# Surrogate-model predictions for real and hypothetical materials (not first-principles results)

crystal, space group, case, method, result
Mg3NiO4, Pm-3m, -, "ML-r2SCAN, with HSE06's ε∞", static permittivity 10
Ir₃RuLa₂Si₄, #115, -, ML-r2SCAN, estimated band gap 0.0 eV
Ba₂PtC₄N₄, #156, -, ML-r2SCAN, hole mass 1.4 m_e
(130)-oriented BaSiAs₂S₆ surface, #14, from the bulk band edges, ML-HSE06, ionization energy 6.2 eV